Estimates, from a fitted model

Columns: ML-estimated Debye temperature [kelvin]; ML-estimated formation enthalpy [eV/atom]; ML-estimated thermal conductivity [W m⁻¹ K⁻¹]; ML-estimated shear modulus μ [GPa]
LuNb6Sn6 (P6/mmm, No. 191): 351 -0.36 5.4 75
Ag4SnP10: 316 -0.08 1.50 35.4
Cu0.2Mg0.8SeO3: 388 -1.71 2.55 31.4
ZrCu2: 307 -0.17 21.8 43.6
TmP2Pd2: 287 -0.98 22.4 53
CaPdIn3: 216 -0.59 28.7 27.7
Nb0.928Fe0.072: 279 -0.01 27.7 37.8
InPd3: 270 -0.48 56 49.8
Mn2Sb0.94Bi0.06: 225 -0.10 3.99 22.8
Zr6Ga16Ir7: 302 -0.73 3.94 72
SmAl8Fe4 (I4/mmm, No. 139): 500 -0.38 14.0 78
BAl3: 546 -0.07 116 51
Ca3Cr2(TiO4)3: 654 -3.18 3.41 95
K4Co2O5: 289 -1.50 2.57 16.6
Sc3CoAu4: 232 -0.70 17.2 42.2
TaAlFe2: 519 -0.37 19.2 149